Machine-learning estimates, not calculations

formula  symmetry  system  functional  remark  result
cubic yttrium sesquioxide  Ia-3, cubic  V_O–Fe_Y pair  surrogate HSE06  shallow levels aren't counted  (+/0) CTL above the VBM 3.37 eV
zincblende cadmium(II) telluride  F-43m, cubic  In_i diffusion, +1 charge state  ML-HSE06  -  migration barrier 0.92 eV
diamond cubic elemental silicon  -  pair made of interstitial vanadium and interstitial Be  ML-estimated HSE06  -  association energy for neutral defects (isolated defects minus complex) 1.11 eV
zincblende gallium monophosphide  -  V_P–Sn_Ga pair  estimated HSE06  -  association energy for (Sn_Ga-V_P)^0 from Sn_Ga^+ + V_P^- (isolated defects minus complex) 1.14 eV
orthorhombic disilicon dinitride oxide  Cmc21, orthorhombic  Mn_i diffusion, +1 charge state  ML-predicted HSE06  -  migration barrier 0.32 eV
monoclinic hafnium(IV) oxide  -  F_i–Re_Hf pair  estimated HSE06  shallow levels aren't counted  (-/2-) CTL above the VBM 5.02 eV
wurtzite beryllium monoxide  P63mc, hexagonal  Zr_i diffusion, neutral  ML-estimated r2SCAN  -  migration barrier 1.58 eV
In2O3  Ia-3  Cr migration by the interstitial mechanism, bixbyite, charge +1  estimated r2SCAN  -  migration barrier 0.75 eV
theta-aluminum(III) oxide  -  Mg_Al–K_Al pair  ML-predicted HSE06  shallow levels aren't counted  (2-/3-) CTL below the CBM 3.91 eV
rocksalt magnesium monoxide  Fm-3m, cubic  Co_i diffusion, +2 charge state  estimated r2SCAN  -  migration barrier 0.53 eV
fluorite-type nickel disilicide  Fm-3m, cubic  vacancy-assisted diffusion of substitutional Sr on Ni sites  estimated r2SCAN  -  migration barrier 3.46 eV
BN  F-43m  Ba migration by the vacancy mechanism, zinc-blende, on B's site, paired with a vacancy of B, charge -4  ML-estimated HSE06  -  migration barrier 3.9 eV
hexagonal La2O3  P-3m1  P on O's site next to S on O's site  ML-predicted HSE06  -  association energy for (P_O-S_O)^8+ from P_O^5+ + S_O^3+ (isolated defects minus complex) 0.11 eV
wurtzite zinc monoxide  P63mc, hexagonal  In_i diffusion, +3 charge state  estimated r2SCAN  -  migration barrier 1.13 eV
low quartz (silicon(IV) oxide)  -  Ca_Si–C_O pair  ML-predicted HSE06  -  association energy for (C_O-Ca_Si)^- from C_O^0 + Ca_Si^- (isolated defects minus complex) 2.65 eV
TiC  Fm-3m  Ga migration by the vacancy mechanism, rock-salt, on C's site, paired with a vacancy of C  ML-estimated r2SCAN  -  migration barrier 4.74 eV
4H-carborundum  -  Mg_Si–Ga_C pair  ML-estimated HSE06  -  association energy for Fermi level at the valence band maximum (isolated defects minus complex) 1.97 eV
ZrO2  P21/c  Se migration by the vacancy mechanism, monoclinic, on O's site, paired with a vacancy of O, charge 0  ML-HSE06  -  migration barrier 2.89 eV
α-SnO  P4/nmm  interstitial Li next to interstitial Na  ML-estimated HSE06  -  association energy for Fermi level at the valence band maximum (isolated defects minus complex) -0.08 eV
zincblende gallium(III) antimonide  F-43m, cubic  Ge_i diffusion, neutral  ML-r2SCAN  -  migration barrier 0.63 eV
Ag  Fm-3m  Cu migration by the vacancy mechanism, fcc, on Ag's site, paired with a vacancy of Ag  ML-predicted r2SCAN  -  migration barrier 0.58 eV
2H-WS2  P63/mmc  Se on S's site next to interstitial Cu  ML-predicted HSE06  -  association energy for (Se_S-Cu_i)^+ from Se_S^0 + Cu_i^+ (isolated defects minus complex) 0 eV
rutile tin(IV) oxide  P42/mnm, tetragonal  V_Sn–Ti_Sn pair  surrogate HSE06  shallow levels aren't counted  (+/0) CTL above the VBM 0.94 eV
2H-tungsten(IV) selenide  -  C_i–Mn_W pair  ML-predicted HSE06  -  association energy for (Mn_W-C_i)^+ from Mn_W^0 + C_i^+ (isolated defects minus complex) 1.22 eV
α-gallium mononitride  -  Cl_i–O_N pair  ML-predicted HSE06  shallow levels aren't counted  (2+/+) CTL below the CBM 1.6 eV
molybdenite (moly disulfide)  P63/mmc, hexagonal  F_i–Nb_Mo pair  ML-predicted HSE06  -  association energy for (Nb_Mo-F_i)^- from Nb_Mo^- + F_i^- + h⁺ (isolated defects minus complex) 0.02 eV
HfSiO4  I41/amd  Cd on Hf's site next to Si on Hf's site  surrogate HSE06  -  association energy for neutral defects (isolated defects minus complex) 0.9 eV
Cu2O  Pn-3m  C migration by the interstitial mechanism, cuprite, charge +2  estimated r2SCAN  -  migration barrier 0.83 eV
zinc-blende ZnS  -  Zn-site K paired with Zn-site Na  ML-HSE06  shallow levels aren't counted  (0/2-) CTL below the CBM 2.69 eV
ordered Hf0.5Zr0.5O2  Pc, monoclinic  N_O–In_Zr pair, atomically ordered alloy  surrogate HSE06  shallow levels aren't counted  (+/0) CTL above the VBM 2.05 eV
rutile (titanium(IV) oxide)  -  F_i–B_Ti pair  ML-HSE06  -  association energy for Fermi level in the middle of the gap (isolated defects minus complex) 0.24 eV
zincblende gallium monoarsenide  F-43m, cubic  vacancy-assisted diffusion of substitutional W on Ga sites, neutral  ML-predicted r2SCAN  -  migration barrier 2.3 eV